# Values estimated by a neural network for materials that may not exist (not calculations)

Q: What does ML-r²SCAN give for the (10-11) face of W2RuN (space group P-6m2)?
A: The work function φ is 4.65 eV.